Surrogate-model predictions

orthorhombic TlAgTe(100)/rhombohedral RbHoS2(0001) interface
functional: surrogate r²SCAN+rVV10
interfacial work of separation: 0.6 J/m2

Pm-3m KHgF3(100) on I4/mmm Ca4As2O(001)
functional: surrogate r²SCAN+rVV10
interfacial work of separation: 2.8 J/m2